Compound  Symmetry  Method  CBM effective mass [mₑ]
CaIn2Te4  Cccm  ML-r2SCAN meta-GGA  0.3